Formula, Symmetry, System, Theory, Result
Ca3La4, I4/mmm, (110) surface, ML-DFT-r2SCAN, ΔE_ads(OOH) at the r²SCAN level 1.1 eV
Ge2Si, Imma, (001) surface, an ML model of the study of adsorption in HSE06 (starting from r2SCAN's structures), O adsorption energy (HSE06) 0.1 eV
AlLiGe2P4(010) surface, Pc, -, an ML model of the study of adsorption in HSE06+D4 (starting from r2SCAN+rVV10's structures), E_ads(O) from HSE06+D4 0.0 eV
Sc2SiSe(10-11) surface, P63/mmc, -, an ML model of the study of adsorption in HSE06 (starting from r2SCAN's structures), O adsorption energy (HSE06) -2.1 eV
Rh2CrSc(0001) surface, R-3m, -, ML-DFT-r2SCAN, ΔE_ads(CH3) at the r²SCAN level 0.1 eV
CaRuO4, P21/c, (001) surface, an ML model of the study of adsorption in HSE06+D4 (starting from r2SCAN's structures), OH adsorption energy (HSE06+D4) 1.5 eV
Sc2B2I(001) surface, I4/mmm, -, ML-RPBE, ΔE_O (RPBE) -0.5 eV
NiCoSi4(101) surface, P4/mmm, -, ML-RPBE, RPBE adsorption energy of OH -0.3 eV
Ti7N8(100) surface, Fm-3m, -, ML-RPBE, ΔE_C (RPBE) 3.3 eV
Rh2Os(110) surface, Pmmn, -, ML-DFT-r2SCAN, ΔE_ads(CO) at the r²SCAN level -2.3 eV
Zr4YC4(001) surface, I4/m, -, ML-RPBE, ΔE_H (RPBE) -1.0 eV
La3CaSi8(110) surface, I4mm, -, ML-RPBE, RPBE adsorption energy of OH -1.2 eV
Pu3KCs4O12(110) surface, Immm, -, an ML model of the study of adsorption in HSE06+D4 (starting from r2SCAN's structures), H2O adsorption energy (HSE06+D4) -0.8 eV
In3CsSi2(11-21) surface, P63/mmc, -, an ML model of the study of adsorption in HSE06 (starting from r2SCAN's structures), H adsorption energy (HSE06) -0.3 eV
Tl3Co6Fe(100) surface, P21/m, -, an ML model of the study of adsorption in HSE06+D4 (starting from r2SCAN's structures), OH adsorption energy (HSE06+D4) 0.4 eV
Ga3Zr(111) surface, Pm-3m, -, ML-RPBE, RPBE adsorption energy of OH -0.4 eV